Surrogate-model predictions for materials that may not exist

Q: What does ML-r2SCAN+rVV10 give for ordered Ba0.75Ca0.25S (Cmmm) (remark: without LO-TO splitting)?
A: The highest-frequency Γ mode without LO–TO splitting is 251 cm-1.

Q: What does ML-r²SCAN give for Ca7Ta14VBiO46 (P-1) (remark: without LO-TO splitting)?
A: The highest-frequency Γ mode without LO–TO splitting is 923 cm-1.

Q: What does ML-r2SCAN+rVV10 give for Al2TeSe2 (I41md) (remark: without LO-TO splitting)?
A: The highest-frequency Γ mode without LO–TO splitting is 426 cm-1.

Q: What does ML-r2SCAN+U give for Ba2LaFeO6 (Fm-3m) (remark: without LO-TO splitting)?
A: The highest-frequency Γ mode without LO–TO splitting is 701 cm-1.

Task: estimate the ML-r2SCAN+rVV10 result for CuCoZrS4 (P2/c) (remark: without LO-TO splitting).
Answer: highest-frequency Γ mode without LO–TO splitting 390 cm-1

Task: estimate the ML-r2SCAN+U result for CaAl3Co2O8 (R-3m) (remark: without LO-TO splitting).
Answer: highest-frequency Γ mode without LO–TO splitting 760 cm-1

Q: What does ML-PBE0 give for Ga2Si2O7 (C2/m) (remark: without LO-TO splitting)?
A: The highest-frequency Γ mode without LO–TO splitting is 1178 cm-1.

Q: What does ML-r2SCANh give for BaMnCdAg4S6 (R3) (remark: without LO-TO splitting)?
A: The highest-frequency Γ mode without LO–TO splitting is 345 cm-1.

Q: What does ML-r2SCANh give for GdVO4 (I41/amd) (remark: without LO-TO splitting)?
A: The highest-frequency Γ mode without LO–TO splitting is 914 cm-1.

Q: What does ML-r²SCAN give for Zr5Si4 (P41212) (remark: without LO-TO splitting)?
A: The highest-frequency Γ mode without LO–TO splitting is 412 cm-1.

Task: estimate the ML-PBEsol result for Bi2MoO6 (P321) (remark: without LO-TO splitting).
Answer: highest-frequency Γ mode without LO–TO splitting 829 cm-1

Task: estimate the ML-r²SCAN result for CoNaCaSb3 (P21/m) (remark: without LO-TO splitting).
Answer: highest-frequency Γ mode without LO–TO splitting 237 cm-1

Task: estimate the ML-r²SCAN result for RbBeScO3 (P21/m) (remark: without LO-TO splitting).
Answer: highest-frequency Γ mode without LO–TO splitting 943 cm-1

Q: What does ML-r²SCAN give for ordered AlZn0.125Hg0.875TeAs (P1) (remark: without LO-TO splitting)?
A: The highest-frequency Γ mode without LO–TO splitting is 352 cm-1.

Task: estimate the ML-r²SCAN result for Ba2GdAg5S6 (C2/m) (remark: without LO-TO splitting).
Answer: highest-frequency Γ mode without LO–TO splitting 320 cm-1

Q: What does ML-r²SCAN give for Li5TlO4 (C2) (remark: without LO-TO splitting)?
A: The highest-frequency Γ mode without LO–TO splitting is 606 cm-1.

Q: What does ML-r²SCAN give for ZnSc3BiGa4TiO15 (C2/m) (remark: without LO-TO splitting)?
A: The highest-frequency Γ mode without LO–TO splitting is 755 cm-1.

Task: estimate the ML-r2SCAN+rVV10 result for ZrGeO3 (R-3) (remark: without LO-TO splitting).
Answer: highest-frequency Γ mode without LO–TO splitting 698 cm-1

Task: estimate the ML-r2SCAN+U result for MnInO(BO3) (P-1) (remark: without LO-TO splitting).
Answer: highest-frequency Γ mode without LO–TO splitting 1262 cm-1

Q: What does ML-r²SCAN give for Fe2CAs (P63/mmc) (remark: without LO-TO splitting)?
A: The highest-frequency Γ mode without LO–TO splitting is 715 cm-1.

Q: What does ML-r²SCAN give for TiWC2 (R3m) (remark: without LO-TO splitting)?
A: The highest-frequency Γ mode without LO–TO splitting is 756 cm-1.

Task: estimate the ML-r2SCAN+rVV10 result for ordered Cd0.5Hg0.5Te (P31c) (remark: without LO-TO splitting).
Answer: highest-frequency Γ mode without LO–TO splitting 147 cm-1

Q: What does ML-HSE06 give for Sr3La15CuTe21 (C2/m) (remark: without LO-TO splitting)?
A: The highest-frequency Γ mode without LO–TO splitting is 153 cm-1.

Task: estimate the ML-r2SCANh result for GaSb3O6 (Cmc21) (remark: without LO-TO splitting).
Answer: highest-frequency Γ mode without LO–TO splitting 769 cm-1

Task: estimate the ML-r²SCAN result for CaScW3IO15 (C2/c) (remark: without LO-TO splitting).
Answer: highest-frequency Γ mode without LO–TO splitting 978 cm-1

Task: estimate the ML-r2SCAN0 result for Ra3Sc4O9 (R-3m) (remark: without LO-TO splitting).
Answer: highest-frequency Γ mode without LO–TO splitting 723 cm-1

Task: estimate the ML-r²SCAN result for RbYHgO3 (P21/m) (remark: without LO-TO splitting).
Answer: highest-frequency Γ mode without LO–TO splitting 632 cm-1

Task: estimate the ML-r²SCAN result for NdSe2 (P4/nmm) (remark: without LO-TO splitting).
Answer: highest-frequency Γ mode without LO–TO splitting 201 cm-1

Q: What does ML-r²SCAN give for yttrium polyphosphate (YP3O9) (Cc) (remark: without LO-TO splitting)?
A: The highest-frequency Γ mode without LO–TO splitting is 1314 cm-1.

Task: estimate the ML-r²SCAN result for ThNi2P2 (Pnma) (remark: without LO-TO splitting).
Answer: highest-frequency Γ mode without LO–TO splitting 387 cm-1

Q: What does ML-r²SCAN give for TmCuMo2O8 (C2/c) (remark: without LO-TO splitting)?
A: The highest-frequency Γ mode without LO–TO splitting is 853 cm-1.

Task: estimate the ML-r2SCAN+U+rVV10 result for manganese disulfate (Mn(SO4)2) (C2/m) (remark: without LO-TO splitting).
Answer: highest-frequency Γ mode without LO–TO splitting 1327 cm-1